Estimates from a network trained on simulations for known or invented materials (not calculations)

ML-r2SCAN+U+rVV10 run on CsFe(CO3)2 (R-3) finished: B0 = 52 GPa
ML-r2SCAN meta-GGA run on Ge3Ta5 (I4/mcm), (Ge_Ta + Ta_Ge) defect complex, charge: 0 finished: energy cost of swapping two nearby atoms = 3.4 eV